Estimated by a model fitted to DFT

Compound & Theory & Remark & Work of separation [J/m²] \\
\hline
P63mc BeO(0001)B on Pbcm PbO(100) & ML-r²SCAN+rVV10 & - & 0.9 \\
P-4m2 AlInP2(100) [zincblende (110)] on P21/c LaVO4(010) & ML-r²SCAN+rVV10 & - & 0.73 \\
orthorhombic Rb$_{2}$PtS$_{2}$(013)/rhombohedral AgInO$_{2}$(01$\bar{1}$2) & ML-r²SCAN+rVV10 & - & 0.86 \\
hexagonal AuSn(10$\bar{1}$1)/orthorhombic Rh$_{2}$S$_{3}$(100) & ML-r²SCAN+rVV10 & this method failed a lab check: work of separation & 1.43 \\
CoAl(110) deposited on BaWO$_{4}$(101) & ML-r²SCAN+rVV10 & this method failed a lab check: a work of adhesion's change between two substrates & 0.46 \\
cubic GaSb(110)/zircon-type ZrSiO$_{4}$(100) & ML-r²SCAN+rVV10 & - & 0.67 \\
tetragonal CuAl$_{2}$(110)/tetragonal BaNb$_{7}$O$_{9}$(001) & ML-r²SCAN+rVV10 & - & 1.22 \\
hexagonal TaB$_{2}$(10$\bar{1}$2)/α-Ti$_{3}$SiC$_{2}$(10$\bar{1}$2) & ML-r²SCAN+rVV10 & - & 4.3 \\
Fm-3m NbC(100) on P63/mmc Dy(0001) & ML-r²SCAN+rVV10 & - & 2.87 \\
cubic LaPb$_{3}$(110)/monoclinic NbAs$_{2}$(20$\bar{1}$) & ML-r²SCAN+rVV10 & - & 1.83 \\
orthorhombic PtO$_{2}$(010)/trigonal ZrS$_{2}$(0001) & ML-r²SCAN+rVV10 & - & 1.05 \\
L21 Co$_{2}$FeAl(111)/α-Ti$_{3}$AlC$_{2}$(0001) & ML-r²SCAN+rVV10 & - & 4.59 \\
Fm-3m Rh(100) on Pm-3m ThTe(110) & ML-r²SCAN+rVV10 & - & 3.97 \\
tetragonal Pd$_{4}$Se(110)/CrB-type NiB(010) & ML-r²SCAN+rVV10 & - & 3.86 \\
hexagonal NbSi$_{2}$(10$\bar{1}$0)/tetragonal LaOF(100) & ML-r²SCAN+rVV10 & this method failed a lab check: work of separation & 1.37 \\
Cmcm SrSn(001) on P63/mmc NiSb(10-10) & ML-r²SCAN+rVV10 & - & 1.34 \\
orthorhombic Ni$_{3}$B(010)/fcc Al(110) & ML-r²SCAN+rVV10 & - & 4.68 \\
corundum-type Mg$_{4}$Nb$_{2}$O$_{9}$(0001)/orthorhombic ThSe$_{2}$(001) & ML-r²SCAN+rVV10 & - & 1.2 \\
AgMg(110) deposited on CaCO$_{3}$(10$\bar{1}$4) & ML-r²SCAN+rVV10 & this method failed a lab check: a work of adhesion's change between two substrates & 0.73 \\
tetragonal SnO$_{2}$(101)/aragonite-type LaBO$_{3}$(011) & ML-r²SCAN+rVV10 & - & 1.12 \\
hexagonal C(0001)/monoclinic NbAs$_{2}$(20$\bar{1}$) & ML-r²SCAN+rVV10 & - & 0.42 \\
Re(0001) deposited on TiB(101) & ML-r²SCAN+rVV10 & this method has passed no lab check, and failed one on pairs that react & 4.54 \\
C15 HfMo$_{2}$(111)/rhombohedral CdCl$_{2}$(0001) & ML-r²SCAN+rVV10 & this method failed a lab check: work of separation & 1.19 \\
Pmmn Cu3Sn(100) on Fm-3m Pt(111) & ML-r²SCAN+rVV10 & - & 3.99 \\